Machine-learning estimates, not calculations

{"compound": "Fm-3m YSe(100) with a P4/mmm PdHg(111) overlayer", "method": "ML-predicted r2SCAN+rVV10", "work of separation [J/m²]": 1.92}
{"compound": "Fm-3m Pt(111) on Pm-3m TmIn3(111)", "method": "ML-predicted r2SCAN+rVV10", "work of separation [J/m²]": 3.65}
{"compound": "Fm-3m Rh(100) with a Pm-3m LaPd3(100) overlayer", "method": "ML-predicted r2SCAN+rVV10", "work of separation [J/m²]": 4.14}
{"compound": "I-42d CuInS2(110) with a Fm-3m K2SnCl6(110) overlayer", "method": "ML-predicted r2SCAN+rVV10", "work of separation [J/m²]": 0.25}
{"compound": "R-3c GaF3(01-12) with a Cmcm ScGe(001) overlayer", "method": "ML-predicted r2SCAN+rVV10", "remark": "this method failed a lab check: work of separation", "work of separation [J/m²]": 1.55}
{"compound": "Pnma LaAsTe(001) with a R-3m TlBiS2(10-14) overlayer", "method": "ML-predicted r2SCAN+rVV10", "work of separation [J/m²]": 0.85}
{"compound": "P63/mmc Pt2B(0001) with a Fm-3m Au(110) overlayer", "method": "ML-predicted r2SCAN+rVV10", "work of separation [J/m²]": 2.92}
{"compound": "Fm-3m ZrB12(111) on Im-3m W(100)", "method": "ML-predicted r2SCAN+rVV10", "work of separation [J/m²]": 6.19}
{"compound": "Fe(110) on Ta-ended ε-Fe2N-type Ta2N(0001)", "method": "ML-predicted r2SCAN+rVV10", "remark": "this method has passed no lab check, and failed one on pairs that react", "work of separation [J/m²]": 5.5}
{"compound": "Fm-3m YSb(100) with a R32 Ni3S2(10-11) overlayer", "method": "ML-predicted r2SCAN+rVV10", "work of separation [J/m²]": 1.08}
{"compound": "P-3m1 CaCd2Sb2(0001) with a C2/m Ni3Sn4(001) overlayer", "method": "ML-predicted r2SCAN+rVV10", "remark": "this method failed a lab check: work of separation", "work of separation [J/m²]": 1}
{"compound": "Pnnm FeP2(010) with a P63/mmc Ti3AlC2(0001) overlayer", "method": "ML-predicted r2SCAN+rVV10", "remark": "this method failed a lab check: work of separation", "work of separation [J/m²]": 4.2}